Estimates, from a fitted model

# ML-estimated band gap E_g [electron volts]; ML-estimated shear modulus [GPa]; ML-estimated formation enthalpy [eV per atom]
Cs0.98Ag0.02SbS2: 2.31 7.9 -0.79
Cs4Hg0.95Cu0.05Se4HO0.5: 1.54 6.8 -0.96
La5Te2Br9Cl2: 3.05 15.8 -2.29
CaLiI3: 5.35 9.2 -1.69
Ag2NiGeS4: 1.49 18.4 -0.35
CsLi3Gd0.01Dy1.99Se5: 2.25 22.1 -1.76
CuVNaO4: 2.00 35.0 -1.96
H8C2SN2O3: 3.78 8.5 -0.57
K2Cd2.82Zn0.18Te4: 2.16 9.7 -0.76
H2CS0.92Se0.08N2O: 2.59 6.5 -0.06
Cr2AgO5N5H4 (Cc): 2.50 14.0 -0.63
PbRbCO3F: 4.30 17.0 -1.88
VPS5: 1.40 11.6 -0.54
Si0.9Sn0.1: 0.88 55 -0.01
Ho2CaS4: 2.87 32.9 -2.37
MgS0.78F0.22: 5.09 49.4 -2.03
Br2CCd2O2: 3.62 12.7 -1.11
Sn3CdLi2Se8: 1.54 16.0 -0.69
K2Si2Hg3S8: 2.87 13.2 -0.79
Ga3.2In0.8SnS7: 2.85 19.3 -0.80
Ca12Ge17Bi8O58 (P-4): 3.58 36.7 -2.18
Rb2GeTe3: 1.20 6.5 -0.75
K2RuCl4O2: 1.73 7.5 -1.43
ZnGeSb2: 0.54 28.6 -0.08